Predictions of a model fitted to DFT for real and hypothetical materials

When Ni5Rh4Cu [Pmma] is calculated with ML-r²SCAN, the ΔE<sub>f</sub> is 0.0 eV per atom.
We ran ML-r2SCAN with hybrid band edges on a film of a-SiGeO<sub>4</sub> on InP (remark: a learned potential made the glass; this method failed a lab check) and found that its ΔE<sub>c</sub> (insulator minus the semiconductor) is 2.8 eV.
We ran ML-HSE06 on interstitial H in Na2AuSb [Cmcm] (remark: further charges may be stable) and found that its trap level E<sub>t</sub> − E<sub>v</sub> (+/0) is 0.6 eV.
When monolayer WSSe (S side down) on AuAl2(111) is calculated with ML-r2SCAN+rVV10 with HSE06 band edges (remark: this method failed a lab check), the electron barrier height is 0.4 eV.
We ran ML-r²SCAN on a dilute Ag solute in Cr [Im-3m] and found that its dissolution energy from the elemental solute is 1.9 eV.
We ran ML-r2SCAN+rVV10 on SrCaNiGa [R3m] and found that its bulk elastic modulus is 26 GPa.
We ran ML-r2SCAN+U on RhV<sub>3</sub>O<sub>11</sub> [C2/c] and found that its rigidity modulus is 20 GPa.
When amorphous Zn80In14Sn6 oxide is calculated with ML-r2SCAN+rVV10 (remark: a learned potential made the glass), the Young's modulus (Y) is 98 GPa.
We ran an ML model of a dielectric-dependent hybrid + SOC on the interface of β-(Al<sub>x</sub>Ga<sub>1−x</sub>)<sub>2</sub>O<sub>3</sub> (x = 0.625) with β-(Al<sub>x</sub>Ga<sub>1−x</sub>)<sub>2</sub>O<sub>3</sub> (x = 0.375), strained to β-Ga<sub>2</sub>O<sub>3</sub> (001) (remark: this method failed a lab check) and found that its conduction-band offset (second layer minus the first layer) is -0.5 eV.
We ran ML-r²SCAN on ordered Cd<sub>0.2</sub>Zn<sub>0.8</sub>Te [C2] (temp. 300 K) and found that its lattice thermal conductivity κ<sub>l</sub> in the absence of isotopic disorder is 7 W/(m·K).
We ran ML-PBEsol on YGa<sub>2</sub>Co<sub>4</sub>Ge [C2/c] and found that its electrical resistivity at 300 K is 49 μΩ·cm.
We ran ML-r²SCAN on glassy Ti<sub>0.41</sub>P<sub>0.29</sub>Ni<sub>0.19</sub>B<sub>0.11</sub> (remark: a learned potential made the glass) and found that its E<sub>form</sub> is -0.8 eV per atom.
We ran ML-r²SCAN on a-Ni<sub>0.49</sub>Zr<sub>0.29</sub>P<sub>0.22</sub> (remark: a learned potential made the glass) and found that its E<sub>form</sub> is -0.7 eV per atom.
We ran ML-r2SCAN+rVV10 on Ba(110) on TiSi2(010) (C54 structure) (remark: this method failed a lab check) and found that its work of interfacial separation per unit area is 1.7 J m-2.
When LaGa<sub>2</sub>Pt<sub>3</sub>Pb [Pmmn] is calculated with ML-r2SCAN+rVV10, the bulk elastic modulus is 113 GPa.
We ran an ML model of a dielectric-dependent hybrid + SOC on Ba0.5Ca0.5Hf0.25Ti0.75O3/CaHfO3 on NaSbO3(001) (remark: this method failed a lab check) and found that its valence-band offset (first layer minus the second layer) is 0.3 eV.
When amorphous Hf52La36Zr12 oxynitride with 10% N is calculated with ML-r²SCAN (remark: a learned potential made the glass), the static relative permittivity ε<sub>r</sub> is 23.
When crystalline Mo<sub>3</sub>AlC<sub>4</sub> on an a-ZrO<sub>2</sub> substrate is calculated with ML-r²SCAN (remark: a learned potential made the glass; this method failed a lab check), the effective metal work function is 3.9 eV.
We ran ML-r2SCAN+rVV10 on amorphous Ta63Y23Ni14 oxide (remark: a learned potential made the glass) and found that its Young's modulus (Y) is 99 GPa.
We ran ML-rev-vdW-DF2 on Ba<sub>2</sub>Y<sub>2</sub>S<sub>5</sub> [Cmcm] and found that its ΔE<sub>f</sub> is -2.3 eV per atom.
We ran ML-r²SCAN on CaHf<sub>4</sub>Zr<sub>2</sub>SO<sub>15</sub> [Pca2<sub>1</sub>] and found that its bulk elastic modulus is 167 GPa.
We ran ML-r2SCAN with HSE06 band edges on a Ba<sub>Bi</sub> center in RbBa<sub>2</sub>BiO<sub>5</sub> [Immm] (remark: further charges may be stable) and found that its acceptor ionization energy (0/-) is 1.4 eV.
When K<sub>3</sub>ScIn<sub>2</sub>O<sub>6</sub> [C2/m] is calculated with ML-r²SCAN, the bulk elastic modulus is 103 GPa.
When interstitial Mg in MgCrS2 [C2/c] (in the growth that favours it most) is calculated with ML-r2SCAN with HSE06 band edges (remark: further charges may be stable), the defect formation energy with E<sub>F</sub> halfway between the VBM and CBM is 3.1 eV.